Estimated by a model fitted to DFT

Task: estimate the estimated r2SCAN result for diffusion of Ga-site La via Ga vacancies in GaP (q=-3).
Answer: migration barrier 2.5 eV

Q: What does ML-HSE06 give for interstitial P diffusion in HfO2 (space group Pca2_1) (polar orthorhombic, q=+1)?
A: The migration barrier is 1.15 eV.

Q: What does ML-r2SCAN give for interstitial P diffusion in Cu2O (space group Pn-3m) (cuprite, q=+3)?
A: The migration barrier is 1.12 eV.

Task: estimate the ML-predicted HSE06 result for diffusion of O-site As via O vacancies in ZrO2 (space group P2_1/c) (monoclinic, q=-1).
Answer: migration barrier 3.03 eV

Task: estimate the ML-r2SCAN result for interstitial He diffusion in CdTe (q=0).
Answer: migration barrier 0.62 eV

Q: What does ML-HSE06 give for interstitial Au diffusion in InP (q=-1)?
A: The migration barrier is 0.78 eV.

Task: estimate the ML-HSE06 result for diffusion of Si-site Y via Si vacancies in Si (q=0).
Answer: migration barrier 2.72 eV

Q: What does ML-predicted HSE06 give for Ta migration by the interstitial mechanism in BeO (space group P63mc) (wurtzite, charge 0)?
A: The migration barrier is 1.55 eV.

Q: What does estimated HSE06 give for Ta migration by the interstitial mechanism in Al2O3 (space group C2/m) (θ-phase, charge +1)?
A: The migration barrier is 0.99 eV.

Q: What does ML-r2SCAN give for interstitial H diffusion in NiSi (space group Pnma) (orthorhombic)?
A: The migration barrier is 0.54 eV.

Q: What does ML-estimated HSE06 give for interstitial O diffusion in Si3N4 (space group P6_3/m) (β-phase, q=+2)?
A: The migration barrier is 1.58 eV.

Task: estimate the surrogate r2SCAN result for Nb migration by the interstitial mechanism in C (space group Fd-3m) (diamond-cubic, charge +3).
Answer: migration barrier 2.95 eV